# Values estimated by a neural network for possibly hypothetical materials (not first-principles results)

Q: What does ML-r2SCANh give for YbMgB24N4 in Imm2?
A: The energy of formation is -0.48 eV per atom.

Task: estimate the ML-r2SCAN+rVV10 result for LiGa$_{6}$Si in Cmce.
Answer: energy of formation -0.10 eV per atom

Task: estimate the ML-r2SCAN+rVV10 result for BaLa2CeH2I3Cl7 in P-1.
Answer: energy of formation -2.19 eV per atom

Q: What does ML-r²SCAN give for SrAl2(As2O7)2 in P-1?
A: The energy of formation is -2.08 eV per atom.

Task: estimate the ML-r²SCAN result for CoTmS$_{3}$ in P2$_{1}$/m.
Answer: energy of formation -1.33 eV per atom

Task: estimate the ML-r2SCAN+rVV10 result for Ca$_{2}$Hf$_{2}$MgAg$_{6}$SnO$_{12}$ in C2/m.
Answer: energy of formation -2.09 eV per atom

Task: estimate the ML-r²SCAN result for Y$_{2}$Ta$_{6}$Zn$_{2}$Fe$_{3}$Si$_{15}$ in C2.
Answer: energy of formation -0.43 eV per atom

Q: What does ML-r²SCAN give for Lu$_{5}$Ni$_{2}$N$_{14}$ in C2/m?
A: The energy of formation is -0.75 eV per atom.

Q: What does ML-r²SCAN give for Ca$_{6}$La$_{2}$O$_{9}$ in P$\bar{3}$1m?
A: The energy of formation is -3.24 eV per atom.

Task: estimate the ML-GGA-PBEsol result for Ni$_{3}$Ga$_{2}$As in Pnma.
Answer: energy of formation -0.39 eV per atom

Task: estimate the ML-r²SCAN result for La5Ag2Zn in I4/mcm.
Answer: energy of formation -0.20 eV per atom

Task: estimate the ML-r²SCAN result for Mo$_{5}$V$_{4}$ in Pmm2.
Answer: energy of formation -0.08 eV per atom